# Machine-learning estimates

With ML-r2SCAN, we obtain for MgMnSO6 [P-31c] a Js of 0.00 T. With ML-r2SCAN, we obtain for trigonal RuSc₂Sr [No. 164] a Js of 0.03 T.